Rough figures, taken from calculations and perturbed at random.

Property: impurity segregation energy from the bulk; system: As substituting for Si in atomic plane 1 of the interface between amorphous Ti0.50(Si,Ge)0.50 and Si0.5Ge0.5 (site 1, coordinated by 2 Ge and 2 Si, sample 12); approximate r2SCAN (Ansatz, unrelaxed, k points: 4) value: -1.07 eV.
The entry for diffusion of Al-site Cu via Al vacancies in Al (Fm-3m, fcc) records the approximate r²SCAN diffusional activation energy as about 1.0 eV.
For Sr on Hf's site in monoclinic HfO2 (P21/c) (remark: the host may rearrange around Sr_Hf(0)), the (0/2-) transition level below the conduction band expected from approximate HSE is about 4.35 eV.
Q: What is the approximate r²SCAN migration barrier along [1 0 0] for As interstitial migration in GeO2 (P4_2/mnm, rutile, +5 charge state)? A: about 1.46 eV.
If approximate r²SCAN is used for Ta migration by the interstitial mechanism in HfSiO4 (I41/amd, zircon-type, charge +2, unpaired electrons: 1), the resulting migration barrier along [0 0 1] is 0.25 eV.
The approximate r²SCAN result for the energy of transfer from bulk Si0.25Ge0.75 to bulk germanium of In in place of Ge or Si at the interface of Ge on Si0.25Ge0.75(001) (1.59×10¹⁴ per cm²) (remark: the alloy is an ordered stand-in) is -0.20 eV.
The conduction band offset of Cd0.25Mg0.75S0.4375Se0.5625 with respect to Hg0.3125Cd0.6875S obtained with approximate HSE06 + spin-orbit coupling for the interface of Hg0.3125Cd0.6875S with Cd0.25Mg0.75S0.4375Se0.5625 (substrate: InP(001)) is about 1.32 eV.
Density functional theory with approximate r2SCAN (VASP, relaxed) puts the impurity segregation energy from the bulk for Sb for Si in the film (site 5, with 6 Ti and 2 Si as neighbours) at a contact of amorphous Ti0.50Si0.50 on Si, sample 23 at about 0.0 eV.
In the approximate r2SCAN+rVV10 with HSE06 band edges description of P-3m1 ZrS2(0001) on Pnnm OsSb2(110), the valence band offset of ZrS2 with respect to OsSb2 is about -0.4 eV.
Result for Lu on AlAs(110) (remark: this method failed a lab check: a barrier's change between two contacts on one III–V crystal; this method failed a lab check: a barrier's change between two nitrides or other such compounds on Si or Ge), approximate r2SCAN with HSE06 band edges level, p-type SBH: 1.53 eV.
For reference, the approximate r²SCAN Gibbs energy of GB segregation for H in Ni at 550 K is -0.08 eV.
Next is the cubic PbS(100)/cubic SrTe(100) heterointerface, where approximate r2SCAN+rVV10 with HSE06 band edges puts the conduction band offset of PbS with respect to SrTe at -1.3 eV.
The approximate r²SCAN number for the partition energy E_part (in Al0.25Ga0.75As − in GaAs) of interfacial As-site P in the Al0.25Ga0.75As/GaAs(001) heterostructure (incorporated dose: 1.56x10^14 at/cm2) is about -0.06 eV.
For I-42d CuAlS2(101) on P63/m Si3N4(10-10), the conduction band offset of CuAlS2 with respect to Si3N4 at the approximate r2SCAN+rVV10 with HSE06 band edges level of theory is about -1.33 eV.
